Neural-network predictions for possibly hypothetical materials.

1. In3Pd/a-SiO2: ML-r2SCAN meta-GGA (remark: a learned potential made the glass) unrelaxed work of separation 0.0 J/m²
2. Ru3Tc/a-SiO2: ML-r2SCAN meta-GGA (remark: a learned potential made the glass) unrelaxed work of separation 1.0 J/m²
3. crystalline Ti3MoC4/a-HfSiO4, interfacial oxygen 7 nm⁻²: ML-r2SCAN meta-GGA (remark: a learned potential made the glass) unrelaxed work of separation 1.6 J/m²
4. Mg3Hf/a-HfSiO4: ML-r2SCAN meta-GGA (remark: a learned potential made the glass) unrelaxed work of separation 1.4 J/m²
5. crystalline TaWN2/a-Al2O3: ML-r2SCAN meta-GGA (remark: a learned potential made the glass) unrelaxed work of separation 1.2 J/m²
6. crystalline MoZrC2/a-ZrO2: ML-r2SCAN meta-GGA (remark: a learned potential made the glass) unrelaxed work of separation 2.0 J/m²
7. Ni3Ga/a-HfSiO4: ML-r2SCAN meta-GGA (remark: a learned potential made the glass) unrelaxed work of separation 0.8 J/m²
8. crystalline YZrN2 on amorphous ZrO2: ML-r2SCAN meta-GGA (remark: a learned potential made the glass) unrelaxed work of separation 2.6 J/m²
9. crystalline HfNbN2 on amorphous HfSiO4: ML-r2SCAN meta-GGA (remark: a learned potential made the glass) unrelaxed work of separation 0.7 J/m²
10. Re3Bi/a-Al2O3, interfacial oxygen 7 nm⁻²: ML-r2SCAN meta-GGA (remark: a learned potential made the glass) unrelaxed work of separation 1.4 J/m²
11. Au3Ba/a-SiO2: ML-r2SCAN meta-GGA (remark: a learned potential made the glass) unrelaxed work of separation 1.2 J/m²
12. Ba3La/a-Al2O3: ML-r2SCAN meta-GGA (remark: a learned potential made the glass) unrelaxed work of separation 2.6 J/m²
13. Au3Ta/a-SiO2: ML-r2SCAN meta-GGA (remark: a learned potential made the glass) unrelaxed work of separation 0.1 J/m²
14. Mo3W on amorphous ZrO2 with 4.5 O/nm² between them: ML-r2SCAN meta-GGA (remark: a learned potential made the glass) unrelaxed work of separation 3.2 J/m²
15. AuTi/a-SiO2: ML-r2SCAN meta-GGA (remark: a learned potential made the glass) unrelaxed work of separation 1.1 J/m²
16. Nb3Al/a-SiO2: ML-r2SCAN meta-GGA (remark: a learned potential made the glass) unrelaxed work of separation 1.5 J/m²
17. crystalline Sb3CdC4/a-ZrO2: ML-r2SCAN meta-GGA (remark: a learned potential made the glass) unrelaxed work of separation 1.0 J/m²
18. crystalline HfTi/a-Al2O3: ML-r2SCAN meta-GGA (remark: a learned potential made the glass) unrelaxed work of separation 4.3 J/m²
19. Cr3Zr/a-ZrO2: ML-r2SCAN meta-GGA (remark: a learned potential made the glass) unrelaxed work of separation 3.6 J/m²
20. largely disordered Pt3La/a-HfO2, interfacial oxygen 4.5 nm⁻²: ML-r2SCAN meta-GGA (remark: a learned potential made the glass) unrelaxed work of separation 3.3 J/m²
21. crystalline CuTa/a-Al2O3: ML-r2SCAN meta-GGA (remark: a learned potential made the glass) unrelaxed work of separation 2.9 J/m²
22. Ga3Be/a-HfO2: ML-r2SCAN meta-GGA (remark: a learned potential made the glass) unrelaxed work of separation 1.6 J/m²
23. Nb3Ta/a-ZrO2: ML-r2SCAN meta-GGA (remark: a learned potential made the glass) unrelaxed work of separation 3.5 J/m²
24. crystalline W3Os/a-ZrO2, interfacial oxygen 4.5 nm⁻²: ML-r2SCAN meta-GGA (remark: a learned potential made the glass) unrelaxed work of separation 3.3 J/m²